monoclinic Y₈C₃N₂ [C2/m]; ML-r2SCAN meta-GGA; Young's modulus of elasticity: 134 GPa
orthorhombic LiMg₆In₂ScTe₉ [C222]; ML-r2SCAN+rVV10; Young's modulus of elasticity: 32 GPa
rhombohedral GaPd₃As₈ [R-3]; ML-r2SCAN meta-GGA; Young's modulus of elasticity: 127 GPa
monoclinic Fe₂CoGa₈ [C2/m]; ML-r2SCAN meta-GGA; Young's modulus of elasticity: 120 GPa
SrTaRuO6 [P-31c]; ML-r2SCAN meta-GGA; Young's modulus of elasticity: 121 GPa
monoclinic ZnGaSnAs₃ [P2₁]; ML-r2SCAN+rVV10; Young's modulus of elasticity: 96 GPa
monoclinic NaPS₂ [C2/c]; ML-r2SCAN+rVV10; Young's modulus of elasticity: 27 GPa
Sr2La2Co4Se11 [P2/m]; ML-r2SCAN+U; Young's modulus of elasticity: 76 GPa
orthorhombic SrY₂Ge₄O₁₂ [Cmme]; ML-r2SCAN+rVV10; Young's modulus of elasticity: 129 GPa
monoclinic SrNi₂TeO₆ [C2/m]; ML-r2SCAN meta-GGA; Young's modulus of elasticity: 133 GPa
trigonal Na₂AlGe₃ON₅ [P3₁]; ML-r2SCAN meta-GGA; Young's modulus of elasticity: 182 GPa
trigonal Na₂ReF₆ [P-31m]; ML-r2SCAN meta-GGA; Young's modulus of elasticity: 47 GPa